Compound	Space group	Method	Compressional wave velocity [km s⁻¹]
Zr4Ti15Ga6Rh14C3	Immm	ML-r2SCAN	6.06
Ti₃ZrHf₅	P6₃/mcm, no. 193	ML-r2SCAN	4.25